# ML estimates (not calculations)

Formula	Space group	System	Method	Remark	Result
amorphous tin-bismuth-antimony (35 at.% Sn, 15 at.% Bi and 50 at.% Sb)	-	-	ML-r2SCAN+rVV10	a learned potential made the glass	average coordination number 4.3
Mo10H7F2Cr3O	P-1	-	ML-r2SCAN+rVV10	-	elastic modulus c13 96 GPa
BeV2O5(SeO3)	Pnma	-	ML-r²SCAN	-	pressure coefficient of the band gap dE_g/dP -8 meV/GPa
KBe2B2O4(BO3)	P21	-	ML-r²SCAN	-	predicted minimum direct band gap 6.19 eV
RhY3Tl4O12	Pm	evaluated at temperature T = 300 K	ML-r²SCAN	-	phonon frequency at which cumulative κ_lat reaches 90% of the total 212 cm⁻¹
Sc2MnFeO6	P4_2nm	-	ML-HSE	-	RI 2.21
LiHf2CrGaO6	Imma	-	ML-r2SCAN+U	-	conduction-band effective mass along c 1.10 m_e
CsBeH3	C2/m	-	ML-r2SCAN+SOC	-	conduction-band spin-splitting constant α 0.0000 eV Å
LaCuPtGa2	Imm2	-	ML-r²SCAN	-	elastic modulus c11 148 GPa
ErTaO4	I4_1/a	native Er interstitial, under the most favorable growth conditions for the defect	ML-r2SCAN with HSE06 band edges	further charges may be stable	formation energy at the VBM for charge state 0 6.92 eV
Ag2NiTcF8	P-4m2	-	ML-r2SCAN+U	-	elastic modulus c11 91 GPa
Sr2ScPd9	R-3m	-	ML-r²SCAN	-	σ_abs/V for a small spherical nanoparticle in water at λ = 400–700 nm 17.9 μm²/μm³